Estimated by a model fitted to DFT

beta-Si₃N₄, Si_N–Nb_Si pair by ML-predicted HSE06 => binding energy E_b (> 0 is attractive) for (Nb_Si–Si_N)′′′ from Nb_Si′′ + Si_N′ 0.74 eV
cubic GaAs, Cᵢ–P_Ga pair by ML-predicted HSE06 => binding energy E_b (> 0 is attractive) for neutral pair from neutral constituents 1.66 eV
α-Al₂O₃ (R3̄c, no. 167), P_Al–C_O pair by ML-predicted HSE06 => binding energy E_b (> 0 is attractive) for Fermi energy at the conduction band edge -0.85 eV
wurtzite ZnO, Lu_Zn–Ge_Zn pair by surrogate HSE06 => binding energy E_b (> 0 is attractive) for (Ge_Zn–Lu_Zn)•• from Ge_Zn• + Lu_Zn• -0.41 eV
monoclinic Ga₂O₃, Si_Ga–K_Ga pair by estimated HSE06 => binding energy E_b (> 0 is attractive) for Fermi energy at mid-gap 1.03 eV
2H-MoS2 (P63/mmc), B on Mo's site next to P on S's site by surrogate HSE06 => binding energy E_b (> 0 is attractive) for (B_Mo–P_S)′ from B_Mo× + P_S′ 0.9 eV
wurtzite GaN, Niᵢ–Mn_Ga pair by estimated HSE06 => binding energy E_b (> 0 is attractive) for (Mn_Ga–Niᵢ)× from Mn_Ga′ + Niᵢ• 1.29 eV
monoclinic HfO₂, Ni_Hf–Mn_Hf pair by surrogate HSE06 => binding energy E_b (> 0 is attractive) for (Mn_Hf–Ni_Hf)′′′′ from Mn_Hf′′ + Ni_Hf′′ -0.61 eV
Cu2O (Pn-3m), Ge on Cu's site next to Li on Cu's site by ML-HSE06 => binding energy E_b (> 0 is attractive) for (Ge_Cu–Li_Cu)• from Ge_Cu• + Li_Cu× 0.14 eV
4H-SiC, Mnᵢ–Sn_Si pair by ML-estimated HSE06 => binding energy E_b (> 0 is attractive) for neutral pair from neutral constituents 0.04 eV
c-Si, Siᵢ–Ag_Si pair by surrogate HSE06 => binding energy E_b (> 0 is attractive) for (Ag_Si–Siᵢ)× from Ag_Si× + Siᵢ× 3.09 eV
zinc-blende ZnSe (F4̄3m, no. 216), V_Zn–Fe_Zn pair by ML-estimated HSE06 => binding energy E_b (> 0 is attractive) for (Fe_Zn–V_Zn)• from Fe_Zn• + V_Zn× 0.28 eV
low quartz (SiO₂), Beᵢ–C_Si pair by ML-estimated HSE06 => binding energy E_b (> 0 is attractive) for Fermi energy at the valence band edge 0.15 eV
ZnGaInO₄ (P2/m, no. 10), Sn_In–Li_In pair, an ordered alloy by ML-estimated HSE06 => binding energy E_b (> 0 is attractive) for (Li_In–Sn_In)• from Li_In× + Sn_In• 0.16 eV
cassiterite (SnO₂), V_Sn–Cl_O pair by surrogate HSE06 => binding energy E_b (> 0 is attractive) for (Cl_O–V_Sn)× from Cl_O• + V_Sn′ 2.79 eV
zinc-blende SiGe, S_Si–P_Ge pair, an ordered alloy by ML-HSE06 => binding energy E_b (> 0 is attractive) for neutral pair from neutral constituents 0.99 eV
rhombohedral AlLaO₃ (R3̄c, no. 167), Mg_La–In_La pair by surrogate HSE06 => binding energy E_b (> 0 is attractive) for Fermi energy at the conduction band edge 0.11 eV
wurtzite AlN (P63mc), In on Al's site next to a vacancy of Al by ML-predicted HSE06 => binding energy E_b (> 0 is attractive) for (In_Al–V_Al)′′′ from In_Al× + V_Al′′′ 0.15 eV
ZrHfO₄ (Pc, no. 7), Ga_Hf–B_Zr pair, an ordered alloy by estimated HSE06 => binding energy E_b (> 0 is attractive) for neutral pair from neutral constituents 1.09 eV
ZrSiO4 (I41/amd), Ga on Zr's site next to Hf on Si's site by estimated HSE06 => binding energy E_b (> 0 is attractive) for neutral pair from neutral constituents 0.54 eV
bixbyite Y₂O₃, V_O–Ta_Y pair by ML-estimated HSE06 => binding energy E_b (> 0 is attractive) for (Ta_Y–V_O)•••• from Ta_Y•• + V_O•• -0.9 eV
cubic CaF₂, Cuᵢ–W_Ca pair by estimated HSE06 => binding energy E_b (> 0 is attractive) for (W_Ca–Cuᵢ)× from W_Ca× + Cuᵢ× 1.74 eV
cubic BN, F_N–Be_B pair by ML-predicted HSE06 => binding energy E_b (> 0 is attractive) for (Be_B–F_N)• from Be_B′ + F_N•• 2.45 eV
monoclinic ZrO2 (P21/c), Be on Zr's site next to Mg on Zr's site by estimated HSE06 => binding energy E_b (> 0 is attractive) for Fermi energy at mid-gap -0.42 eV
MgO (Fm3̄m, no. 225), Zn_Mg–Ba_Mg pair by surrogate HSE06 => binding energy E_b (> 0 is attractive) for (Ba_Mg–Zn_Mg)× from Ba_Mg× + Zn_Mg× 0.29 eV
bixbyite In₂O₃, S_O–P_O pair by ML-predicted HSE06 => binding energy E_b (> 0 is attractive) for (P_O–S_O)′ from P_O′ + S_O× 0.21 eV
2H-WSe₂, Mg_W–Ca_W pair by surrogate HSE06 => binding energy E_b (> 0 is attractive) for (Ca_W–Mg_W)′′′ from Ca_W′ + Mg_W′′ 0.33 eV
HfSiO₄ (I4₁/amd, no. 141), V_Si–Ba_Si pair by estimated HSE06 => binding energy E_b (> 0 is attractive) for (Ba_Si–V_Si)× from Ba_Si× + V_Si× 3.21 eV
cubic Sc₂O₃ (Ia3̄, no. 206), W_Sc–Fe_Sc pair by ML-estimated HSE06 => binding energy E_b (> 0 is attractive) for neutral pair from neutral constituents 2 eV
diamond-cubic Ge (Fd-3m), Ag on Ge's site next to interstitial O by ML-HSE06 => binding energy E_b (> 0 is attractive) for neutral pair from neutral constituents 0.41 eV
cubic BAs (F-43m), interstitial Cr next to interstitial vanadium (V, which isn't a vacancy) by ML-HSE06 => binding energy E_b (> 0 is attractive) for (Crᵢ–vanadiumᵢ)• from Crᵢ× + vanadiumᵢ• 0.99 eV
hexagonal La₂O₃, Cl_O–As_La pair by ML-HSE06 => binding energy E_b (> 0 is attractive) for (As_La–Cl_O)••••• from As_La•• + Cl_O••• 0.42 eV